# Surrogate-model predictions for known or invented materials (not first-principles results)

| Formula | Space group | Case | Method | Remark | Result |
|---|---|---|---|---|---|
| TiZn17InPt3Rh14 | P-3m1 | - | ML-r2SCAN | - | formation energy -0.51 eV/atom |
| strontium calcium indium fluoride (Sr4Ca2In3F21) | P2_12_12_1 | - | ML-r2SCAN | - | estimated band gap 6.11 eV |
| Sc-Hf-Os compound ScHfOs2 | Fm-3m | - | ML-PBEsol | - | shear modulus 100 GPa |
| Mg2ZrZn6B9Ru6 | Pm | - | ML-r2SCAN | - | plasma frequency 2.80 eV |
| KSrCu2Te4 | I4mm | (101) surface | ML-r2SCAN+rVV10 | - | surface energy 0.47 J/m2 |
| lanthanum aluminum oxide (LaAlO3) | P6_3cm | V_La migration, ion charge: 3, path: the easiest | ML-r2SCAN on a learned potential's paths | - | migration barrier 2.46 eV |
| indium aluminum antimonide (In6AlSb7) | R3 | - | ML-r2SCAN+rVV10 | - | bulk modulus 46.7 GPa |
| SrY2Po4 | Pnma | Y-on-Sr antisite | ML-DD-RSH-CAM | further charges may be stable | transition level above valence band (+1/0) 1.17 eV |